Output of a DFT surrogate for known or invented materials (not simulated directly)

Q: What does ML-HSE06+SOC give for the In₀.₃₁₂₅Ga₀.₆₈₇₅As₀.₇₅Sb₀.₂₅/Al₀.₆₂₅Ga₀.₃₇₅As₀.₄₃₇₅Sb₀.₅₆₂₅ heterojunction on a (110) InP substrate (remark: this method failed a lab check)?
A: The conduction-band edge of Al₀.₆₂₅Ga₀.₃₇₅As₀.₄₃₇₅Sb₀.₅₆₂₅ above that of In₀.₃₁₂₅Ga₀.₆₈₇₅As₀.₇₅Sb₀.₂₅ is 0.81 eV.

Q: What does ML-DFT-r2SCAN give for Zn₄SrTe₅ (P2₁)?
A: The compression modulus is 39.2 GPa.

Task: estimate the ML-r2SCAN and r2SCAN+rVV10 result for BrO2F (P212121).
Answer: ε(0) 8.3

Q: What does ML-DFT-HSE06 give for the (0001) face of Li₂GeTeO₆ (R3) (from the bulk band edges)?
A: The VBM depth below vacuum is 7.53 eV.

Task: estimate the ML-DFT-r2SCAN result for NbZr₄N₄ (I4/m).
Answer: predicted bandgap 0.00 eV

Q: What does ML-HSE06+SOC give for the In₀.₃₁₂₅Ga₀.₆₈₇₅P/Al₀.₈₇₅Ga₀.₁₂₅As₀.₃₁₂₅P₀.₆₈₇₅ heterojunction on a (110) GaP substrate (remark: this method failed a lab check)?
A: The valence-band edge of In₀.₃₁₂₅Ga₀.₆₈₇₅P above that of Al₀.₈₇₅Ga₀.₁₂₅As₀.₃₁₂₅P₀.₆₈₇₅ is 0.43 eV.

Task: estimate the ML-r2SCAN+rVV10 with HSE06 band edges result for N on S's site in PtS2 (P-3m1) (in the growth that favours it most) (remark: further charges may be stable).
Answer: E_form (EF at midgap) 3.81 eV

Task: estimate the ML-r2SCAN+rVV10 with HSE06 band edges result for Te on Se's site in La2Se3 (P21/c) (remark: further charges may be stable).
Answer: (+/0) charge transition level above the VBM 0.11 eV

Task: estimate the ML-r2SCAN+rVV10 result for 71.1SiO₂·25.8ZrO₂·3.1P₂O₅ glass (remark: a learned potential made the glass).
Answer: ρ 2.89 g/cm^3

Q: What does ML-DFT-HSE06 give for Mo on V's site in ScVO4 (I41/amd) (remark: further charges may be stable)?
A: The (+/0) charge transition level above the VBM is 3.74 eV.

Task: estimate the ML-r2SCAN+rVV10 result for Th₁₆AgAs₁₂Au₃ (C2).
Answer: predicted bandgap 0.00 eV

Q: What does ML-DFT-r2SCAN give for La₅Te₅S₂ (C2/m)?
A: The room-temperature resistivity is 130 uOhm cm.

Task: estimate the ML-DFT-r2SCAN result for AgTaSb2 (P-6m2).
Answer: predicted bandgap 0.00 eV

Q: What does ML-DFT-r2SCAN give for the TiCr₂/GaN (0001̄) contact?
A: The interface energy per unit area is 0.10 J m-2.

Task: estimate the ML-r2SCAN+rVV10 result for amorphous Ge45Sb30Sn5Te20 (remark: a learned potential made the glass).
Answer: formation energy per atom (E_form) 0.11 eV atom⁻¹

Task: estimate the ML-DFT-r2SCAN result for MgZr4SnC2 (P-6m2).
Answer: heat of formation -0.71 eV atom⁻¹